Estimates from a network trained on simulations for real and hypothetical materials (not first-principles results).

When Hf(SO4)(TeO3) (P21/c) is calculated with ML-r2SCAN+rVV10, the elastic constant C<sub>66</sub> is 31 GPa.